Estimated by a model fitted to DFT

W, substitutional O on the W sublattice diffusing with a W vacancy, bcc / surrogate r2SCAN / kinetic barrier to long-range diffusion: 1.78 eV
m-HfO2, complex of substitutional barium on the hafnium sublattice and bromine in place of one oxygen atom / surrogate HSE06 (remark: shallow levels aren't counted) / +1/-1 level, VBM-referenced: 1.61 eV
α-Al2O3, Nb on Al's site next to interstitial H / ML-predicted HSE06 / binding energy (positive if they attract) (Nb_Al(+1) + H_i(-1) → Nb_Al–H_i(0)): 2.37 eV
wurtzite GaN, nearest-neighbor pair of antimony in place of one gallium atom and a Mg_Ga substitution / estimated HSE06 / binding energy for E_F pinned at the conduction band's bottom: 0.9 eV